At the ML-r2SCAN level, Ra2Hf3O8 (No. 12) shows an elastic stiffness constant C44 of 53.8 GPa.